CrLa2Pt5 [C2, No. 5] by ML-r²SCAN → shear modulus 46 GPa
amorphous Dy0.6Al0.4O1.5 on InGaAs2 by ML-r2SCAN with hybrid band edges (remark: a learned potential made the glass; this method failed a lab check; 4f levels left out) → electron barrier 2.8 eV
CoNi2Sb5TiZn [P4/mbm, No. 127] by ML-r2SCAN+rVV10 → shear modulus 46 GPa
rhombohedral Tl2O(0001) on monoclinic MgGeO3(11-1) by ML-r2SCAN+rVV10 with HSE06 band edges → valence offset (film less substrate) 2.7 eV